Output of a DFT surrogate for materials that may not exist (not first-principles results)

BaHBr(001)/CaZn2As2(0001)
functional: ML-r²SCAN+rVV10 with HSE06 band edges
barrier height for holes going from BaHBr to CaZn2As2: -2.3 eV

amorphous Fe67B19Nb14
functional: ML-DFT (r2SCAN)
remark: a learned potential made the glass; the modulus is about 15% above a fully relaxed glass's
Young's modulus: 167 GPa

SiGe (Ge fraction 0.4375)–CdMgS (Cd fraction 0.5625) heterointerface on InSb(001)
functional: ML-HSE06+SOC
remark: this method failed a lab check
barrier height for holes going from Si0.5625Ge0.4375 to Cd0.5625Mg0.4375S: 1.7 eV

tetragonal MgHfMoO6 (110) surface (space group P4_2nm)
functional: ML-r²SCAN+U
valence band maximum below the vacuum level: 7.5 eV

tetragonal ZnBi2S4 (space group I-4)
functional: ML-DFT (r2SCAN)
ε∞: 9

monoclinic K2USnSe4 (111) surface (space group P2/m), from the bulk band edges
functional: ML-hybrid DFT (HSE06)
valence band maximum below the vacuum level: 4.3 eV

KAu2Zn4 (space group P42/mnm)
functional: ML-DFT (r2SCAN)
shear modulus G: 19 GPa

monoclinic Rb2SiOSeS (space group C2/m)
functional: ML-r²SCAN+rVV10
effective mass of electrons: 0.4 m₀